Estimates, from a fitted model

# ML-estimated total thermal conductivity [W/mK]; ML-estimated bulk modulus [GPa]
Zr2Cd3S7 (P42/mnm), 1.46 65
AlN₅O₁₄, 2.22 16
Sr₃Ni₃Sb₄, 16.9 59
Zn₂SnSiP₄, 11.5 80
K₂Fe₅F₁₇, 2.79 45
Ba2PN3, 2.80 80
TaMnWO, 16.6 250
PtAsS₃ (C2/m, monoclinic), 6.9 26